These calculated values have been blurred a little, so none is exact.

Approximate r2SCAN meta-GGA interfacial segregation energy relative to bulk GaSb for B substituting for Ga at the InAs/GaSb(001) heterointerface (0.66 x 10^14 cm^-2): 0.05 eV.
If you need the metastable Ec − ε(+1/0) for interstitial C next to interstitial N in 4H-SiC (P63mc), approximate HSE06 hybrid DFT gives 0.25 eV.
Evaluating the total energy with the impurity replacing Si in the interior of Si minus that with it at the main interface site for N substituting for Si at the interface between GaP and the Si(001) substrate (1.69 x 10^14 cm^-2) (remark: another sort of site lies lower) with approximate r2SCAN meta-GGA gives about 0.6 eV.
The approximate HSE06 hybrid DFT functional places the interfacial segregation energy relative to bulk GaAs for Te in place of As at the interface of Al0.25Ga0.75As on GaAs(001) (1.56×10¹⁴ per cm²) at -0.02 eV.
In approximate r2SCAN+rVV10 with HSE06 band edges, the CBM of the top layer relative to the bottom layer associated with BiOCl/SnS2 bilayer is about 0.4 eV.
Q: What is the approximate r2SCAN meta-GGA E_bind (F_{i}^{-1} + H_{i}^{+1} -> (F_{i}-H_{i})^{0}, positive if bound) for a pair made of a F interstitial and H in an interstitial position in calcium fluoride (Fm-3m)? A: 1.60 eV.
